Provenance: each value below was estimated by a machine-learned model emulating the named method, and none was calculated or measured. Some random noise has been added.

ML-r2SCAN puts the interfacial dopant segregation energy for a single Al interstitial at the interface between GdSi2 and Ge(001) (remark: an idealized interface) at -2.8 eV.
Estimated best-site segregation energy (interface minus semiconductor interior) for the Ga_Ge substitutional defect sitting between the Hf3Si2 film and the Ge(111) surface (remark: an idealized interface) (ML-r2SCAN): -0.8 eV.
The entry for a substitutional Zn atom at the interface between Nb2Se and Si(001) (remark: an idealized interface) records the ML-r2SCAN interface segregation energy as about -2.1 eV.
Property: interfacial segregation energy (energy at the preferred interface site, taking the semiconductor interior as zero); system: the HfSi2 (C49)/SiGe(001) heterointerface hosting the Fe_i defect (remark: an idealized interface); ML-r2SCAN value: -2.8 eV.
As for the Pd (fcc)/Si(111) heterointerface hosting the Ag interstitial (remark: an idealized interface), the interfacial segregation energy (energy at the preferred interface site, taking the semiconductor interior as zero) with ML-r2SCAN comes out at -1.7 eV.
Result for substitutional Sb on the Ge site at the interface of Yb on Ge(110) (remark: an idealized interface), ML-r2SCAN level, segregation energy (minimum dopant energy over interface sites minus its energy within the semiconductor): about -1.7 eV.
If you need the segregation energy for the Cu interstitial at the amorphous Al2Si2O7/Ge(001) interface (remark: an idealized interface; a learned potential made the glass), ML-r2SCAN gives -1.3 eV.
For Cl at an interstitial site where Mo3Ge meets Ge(110) (remark: an idealized interface), the best-site segregation energy (interface minus semiconductor interior) expected from ML-r2SCAN is about -2.49 eV.
Property: interfacial segregation energy; system: a single Zn interstitial at the buried interface of La5Si3 (relaxed from COD 1531377)-covered Si(001) (remark: an idealized interface); ML-r2SCAN value: -1.58 eV.
In the ML-r2SCAN description of an interface between Sb (arsenic type) and Si(110) containing interstitial Mn (remark: an idealized interface), the segregation energy (negative when the best interface site is more stable than a site inside the semiconductor) is about 0.1 eV.
For Zn occupying one Ge site at the interface between Ca5Ge3 and Ge(001) (remark: an idealized interface), the interfacial dopant segregation energy at the ML-r2SCAN level of theory is -1.5 eV.
Note that the ML-r2SCAN segregation energy (final minus initial energy as the dopant leaves the semiconductor interior for the best interface site) for one C atom in place of a host Si atom where ScGa3 meets Si(110) (remark: an idealized interface) is -0.87 eV.
Evaluating the dopant segregation energy (positive if the dopant prefers the semiconductor interior to every interface site) for an interstitial Zr atom at the interface that Si(110) forms with V (remark: an idealized interface) with ML-r2SCAN gives -3.06 eV.
Checked the ML-r2SCAN interfacial dopant segregation energy for an interface between amorphous La0.8Si0.2O1.6 and Si(001) containing a substitutional Sb atom (remark: an idealized interface; a learned potential made the glass) and got about 0.12 eV.
ML-r2SCAN | substitutional Zn at the plane of contact between Ta (bcc) and Si(110) (remark: an idealized interface) | bulk-to-interface segregation energy | about -1.9 eV
Here the best-site segregation energy for a substitutional B atom at the plane of contact between PdSi and Ge(111) (remark: an idealized interface) is given by ML-r2SCAN as about -0.2 eV.
